NaC3O2N4H3 (P-1) was studied in ML-r2SCAN+rVV10 (remark: without LO-TO splitting), where its highest phonon wavenumber at q = 0 (without LO–TO splitting) equals 3589 cm-1.

a cubic double perovskite Ba2ZnWO6(100) slab (from the bulk band edges) was studied in ML-r²SCAN, where its ionization potential (IP) equals 4.07 eV.

a VP/CdZnTe2(001) Schottky junction was studied in ML-r²SCAN, where its γ_int equals 1.39 J m-2.

P6/mmm TaB2(10-12) on P213 RuSi(110) was studied in ML-r2SCAN+rVV10 (remark: this method failed a lab check), where its W_sep equals 3.98 J m-2.